Compound & Symmetry & Functional & Hole mass [m0] \\
\hline
VSnPO6 & #69 & ML-r2SCAN & 8 \\
C12H6F4 & #15 & ML-r²SCAN+rVV10 & 5 \\